Surrogate-model predictions

Formula & Functional & Remark & Work of separation [J m⁻²] \\
\hline
Fm-3m Li2Te(111) on C2/c ZrMo2O8(20-1) & ML-estimated r2SCAN+rVV10 & - & 0.7 \\
film of CoSn₂ (100) on Li₂O (111) & ML-estimated r2SCAN+rVV10 & this method failed a lab check: work of separation & 0.46 \\